We used a machine-learned model to estimate what the named method would give for every value below; these are not calculations or measurements. Some random noise has been added.

The surrogate DFT (r2SCAN) functional places the relaxed separation work (lower of the values for leaving the impurity on the film or on the substrate) for a layer of Mo(110) on a substrate of rutile-type SiO2(100) with an amount of H equivalent to 0.10 ML sandwiched between them (remark: not checked against measurements) at about 0.3 J m-2.
With the surrogate hybrid DFT (HSE06) functional, the interstitial trapping energy (energy before capture minus energy after, neutral charge states throughout) for interstitial Zr attached to a cluster of four Ga substituted next to a vacancy in Ge works out to about 2.29 eV.
Based on surrogate hybrid DFT (HSE06), the total binding energy (energy released on assembling the neutral cluster from isolated neutral defects) for a monovacancy with one S and one Se substituted in its first shell in Si (elemental silicon) is estimated at about 5.4 eV.
[surrogate DFT (r2SCAN)] The solute segregation energy (energy with the dopant at its preferred interface site less that with it in the semiconductor) for an interstitial vanadium atom at the plane of contact between a-Sc0.8Y0.2O1.5 and Si(001) (remark: an idealized interface; a learned potential made the glass) is -0.2 eV.
